Estimated by a model fitted to DFT

crystal; space group; system; method; remark; result
GaAs; F-43m; Ta(i)^+1, zinc-blende; ML-estimated r2SCAN; -; migration barrier 1.65 eV
beta-Ga2O3; C2/m; nearest-neighbor pair of a chlorine interstitial and rhenium at a gallium site; estimated HSE06; -; complex binding energy with E_F at the host's own trapped hole's level -1.76 eV
diamond (C); -; B_C-Si_C pair; estimated HSE06; -; complex binding energy, B_C(-1) + Si_C(0) + 2 h⁺ → B_C–Si_C(+1) 0.58 eV
β-Si3N4; -; interstitial K in the first coordination shell of a single Zr atom replacing Si; ML-HSE06; -; association energy for Zr_Si(-1) + K_i(+1) → Zr_Si–K_i(0) 1.03 eV
crystalline InGaZnO4, with Ga and Zn ordered in rows; -; Mg_In-Se_O pair; estimated HSE06; shallow levels aren't counted; ε(+3/+1) referenced to the valence band edge 0.77 eV
monoclinic HfO2; -; nearest-neighbour pair of B substituting for Hf and B substituting for Hf; surrogate HSE06; -; pair binding energy at total charge 0 1.57 eV
wurtzite AlN; -; C_Al-Mg_Al complex; ML-HSE06; shallow levels aren't counted; (-2/-3) level measured from the valence band maximum 5.44 eV
alpha-Al2O3; -; P on O's site next to a vacancy of O; ML-estimated HSE06; -; energy lowering upon pairing, P_O(+2) + v_O(+2) → P_O–v_O(+4) -0.14 eV
BN; F-43m; Ca on B's site next to Sb on B's site; ML-HSE06; shallow levels aren't counted; transition level above valence band (+2/+1) 0.3 eV
HfZrO4; Pc; one Y atom in place of a host Zr atom immediately neighbouring a vacancy left by a missing Hf atom, an ordered alloy; ML-estimated HSE06; -; fixed-charge binding energy (q = -2) 0.17 eV
bulk 2H-WS2; -; nearest-neighbor pair of Zn in place of one W atom and Cl replacing a S atom; surrogate HSE06; shallow levels aren't counted; 0/-1 transition level relative to the CBM (downward) 1.27 eV
Si2N2O; Cmc21; B migration by the interstitial mechanism, orthorhombic, charge +1; surrogate r2SCAN; -; migration barrier 1.52 eV
MoS2; P63/mmc; Cl interstitial [+1], bulk 2H; ML-r2SCAN; -; migration barrier 0.73 eV
CaF2; Fm-3m; one P atom in place of a host F atom adjacent to the Sr_Ca substitutional defect; ML-estimated HSE06; -; pair binding energy (P_F(+2) + Sr_Ca(0) → P_F–Sr_Ca(+2)) 0.56 eV
monoclinic ZrO2; P21/c; nearest-neighbor pair of S substituting for O and a Ba_Zr substitution; ML-HSE06; -; energy lowering upon pairing, Ba_Zr(-2) + S_O(0) → Ba_Zr–S_O(-2) 0.57 eV
rutile SnO2; -; Y occupying one Sn site and Sb at a site normally held by Sn side by side; ML-estimated HSE06; -; binding energy (positive if they attract) (between neutral defects) 2.71 eV
hexagonal La2O3; -; interstitial Li atom as a nearest neighbour of one Ni atom in an interstitial position; ML-HSE06; shallow levels aren't counted; energy of the -1/-2 transition above the valence band top 5.2 eV
SiC; P63mc; Ru on the Si site paired with a Si vacancy in charge state 0, 4H; ML-estimated r2SCAN; -; migration enthalpy 4.78 eV
hafnon, HfSiO4; -; complex of Re in place of one Hf atom and interstitial Co; ML-estimated HSE06; -; energy gain upon Re_Hf(-2) + Co_i(-1) → Re_Hf–Co_i(-3) 1.64 eV
bixbyite In2O3; -; In-site W with an adjacent In vacancy in charge state 0; ML-r2SCAN; -; migration enthalpy 3.23 eV
zinc-blende ZnSe; -; W on Zn moving with a neighbouring V_Zn, q = +2; ML-estimated r2SCAN; -; long-range migration barrier 1.99 eV
wurtzite ZnO; -; vanadium interstitial adjacent to a vacancy on the O sublattice; ML-HSE06; -; binding energy (positive if they attract) (v_O(+2) + vanadium_i(+3) → v_O–vanadium_i(+5)) -2.03 eV
diamond cubic Si; Fd-3m; platinum substituting for silicon paired with a beryllium atom at an interstitial site; ML-predicted HSE06; -; binding energy (positive if they attract) (Fermi level at mid-gap) 1.22 eV
zircon-type ZrSiO4; -; nearest-neighbour configuration of substitutional Y on the Zr site and the Sb_Si substitutional defect; surrogate HSE06; -; pair binding energy (Sb_Si(+1) + Y_Zr(0) → Sb_Si–Y_Zr(+1)) 0.1 eV